Machine-learning estimates, not calculations

Compound & Functional & Remark & Work of separation per unit area [J m⁻²] \\
\hline
PtSe$_2$(0001)/Cu$_2$HgSiS$_4$(010) stack & ML-estimated r2SCAN+rVV10 & this method failed a lab check: work of separation & 0.39 \\
YH$_2$(110)/CaAg(010) stack & ML-estimated r2SCAN+rVV10 & - & 1.47 \\